# ML estimates for possibly hypothetical materials (not first-principles results)

| crystal | theory | remark | ΔVth [V] |
|---|---|---|---|
| amorphous SiO2/HfO2 with an oxide layer of 75% Lu and 25% Ti | ML-DFT-r2SCAN | a learned potential made the glass; this method failed a lab check; the HfO2 is largely crystalline | -0.150 |
| amorphous SiO2/HfO2 stack with an oxide layer whose cations are 75% thallium and 25% zirconium | ML-DFT-r2SCAN | a learned potential made the glass; this method failed a lab check; the HfO2 is largely crystalline | -0.977 |
| amorphous SiO2/HfO2 stack with an oxide layer whose cations are 50% cerium and 50% phosphorus | ML-DFT-r2SCAN | a learned potential made the glass; this method failed a lab check; the HfO2 is largely crystalline | -0.584 |
| amorphous SiO2/HfO2 stack with an oxide layer whose cations are 75% protactinium and 25% yttrium | ML-DFT-r2SCAN | a learned potential made the glass; this method failed a lab check; the HfO2 is largely crystalline | -0.178 |
| amorphous SiO2/HfO2 with an oxide layer of 75% Al and 25% Sr | ML-DFT-r2SCAN | a learned potential made the glass; this method failed a lab check; the HfO2 is largely crystalline | -0.286 |
| amorphous SiO2/HfO2 stack with an oxide layer whose cations are 75% sodium and 25% vanadium | ML-DFT-r2SCAN | a learned potential made the glass; this method failed a lab check; the HfO2 is largely crystalline | -1.340 |
| amorphous SiO2/HfO2 stack with an oxide layer whose cations are 75% ytterbium and 25% samarium | ML-DFT-r2SCAN | a learned potential made the glass; this method failed a lab check; the HfO2 is largely crystalline | -0.323 |
| amorphous SiO2/HfO2 stack with an oxide layer whose cations are 75% protactinium and 25% lutetium | ML-DFT-r2SCAN | a learned potential made the glass; this method failed a lab check; the HfO2 is largely crystalline | -0.113 |
| amorphous SiO2/HfO2 stack with an oxide layer whose cations are 50% lutetium and 50% yttrium | ML-DFT-r2SCAN | a learned potential made the glass; this method failed a lab check; the HfO2 is largely crystalline | -0.312 |
| amorphous SiO2/HfO2 stack with an oxide layer whose cations are 75% boron and 25% calcium | ML-DFT-r2SCAN | a learned potential made the glass; this method failed a lab check; the HfO2 is largely crystalline | -0.463 |
| amorphous SiO2/HfO2 with an oxide layer of 75% Dy and 25% Po | ML-DFT-r2SCAN | a learned potential made the glass; this method failed a lab check; the HfO2 is largely crystalline | -0.684 |
| amorphous SiO2/HfO2 stack with an oxide layer whose cations are 50% molybdenum and 50% scandium | ML-DFT-r2SCAN | a learned potential made the glass; this method failed a lab check; the HfO2 is largely crystalline | -0.162 |
| amorphous SiO2/HfO2 stack with an oxide layer whose cations are 75% tellurium and 25% tin | ML-DFT-r2SCAN | a learned potential made the glass; this method failed a lab check; the HfO2 is largely crystalline | -0.653 |
| amorphous SiO2/HfO2 stack with an oxide layer whose cations are 50% dysprosium and 50% tantalum | ML-DFT-r2SCAN | a learned potential made the glass; this method failed a lab check; the HfO2 is largely crystalline | -0.175 |
| amorphous SiO2/HfO2 with an oxide layer of 75% Al and 25% Sn | ML-DFT-r2SCAN | a learned potential made the glass; this method failed a lab check; the HfO2 is largely crystalline | 0.088 |
| amorphous SiO2/HfO2 with an oxide layer of 50% Al and 50% P | ML-DFT-r2SCAN | a learned potential made the glass; this method failed a lab check; the HfO2 is largely crystalline | -0.103 |
| amorphous SiO2/HfO2 stack with an oxide layer whose cations are 50% bismuth and 50% phosphorus | ML-DFT-r2SCAN | a learned potential made the glass; this method failed a lab check; the HfO2 is largely crystalline | -0.684 |
| amorphous SiO2/HfO2 stack with an oxide layer whose cations are 50% terbium and 50% thulium | ML-DFT-r2SCAN | a learned potential made the glass; this method failed a lab check; the HfO2 is largely crystalline | -0.329 |
| amorphous SiO2/HfO2 stack with an oxide layer whose cations are 75% lanthanum and 25% niobium | ML-DFT-r2SCAN | a learned potential made the glass; this method failed a lab check; the HfO2 is largely crystalline | -0.504 |
| amorphous SiO2/HfO2 stack with an oxide layer whose cations are 50% gallium and 50% ytterbium | ML-DFT-r2SCAN | a learned potential made the glass; this method failed a lab check; the HfO2 is largely crystalline | -0.069 |
| amorphous SiO2/HfO2 with an oxide layer of 75% Te and 25% La | ML-DFT-r2SCAN | a learned potential made the glass; this method failed a lab check; the HfO2 is largely crystalline | -0.728 |
| amorphous SiO2/HfO2 with an oxide layer of 75% Ca and 25% B | ML-DFT-r2SCAN | a learned potential made the glass; this method failed a lab check; the HfO2 is largely crystalline | -0.719 |
| amorphous SiO2/HfO2 with an oxide layer of 50% Ce and 50% Y | ML-DFT-r2SCAN | a learned potential made the glass; this method failed a lab check; the HfO2 is largely crystalline | -0.450 |
| amorphous SiO2/HfO2 with an oxide layer of 75% Ra and 25% Li | ML-DFT-r2SCAN | a learned potential made the glass; this method failed a lab check; the HfO2 is largely crystalline | -1.177 |